README: all listed values are machine-learned estimates of what the stated method would give and should not be cited as calculations or measurements. Some random noise has been added.

We report the ML-HSE06 pair stabilization energy (energy saved by combining two neutral defects into a neutral complex) for the first-neighbour pair formed by Ag at an interstitial site and one F atom in an interstitial position in monoclinic HfO2 as about 3.9 eV.
The ML-HSE06 pair binding strength (energy by which the neutral pair lies below its separate neutral constituents) for a single Si vacancy in SiGe, ordered as zinc blende (the real alloy is random) after capturing Ni at an interstitial site is 2.7 eV.
The ML-r2SCAN result for the best-site segregation energy (interface minus semiconductor interior) of PdSn3 on Si(001) with one S atom in place of a host Si atom at the interface (remark: an idealized interface) is -2.8 eV.
Turning to an extra Ru atom between lattice sites at the interface of Si(001) with an overlayer of amorphous Ta0.9Nb0.1O2.5 (remark: an idealized interface; a learned potential made the glass), the ML-r2SCAN bulk-to-interface transfer energy (dopant energy at the best interface site minus that in the semiconductor) amounts to 0.89 eV.
This section concerns vanadium at an interstitial site at the Pb/Si(111) interface (remark: an idealized interface), whose dopant segregation energy in ML-r2SCAN is about -0.9 eV.
Evaluating the pair binding energy (neutral charge states, negative if unbound) for an extra Pt atom between lattice sites next to a single vanadium interstitial in α-Al2O3 with ML-HSE06 gives about 1.9 eV.
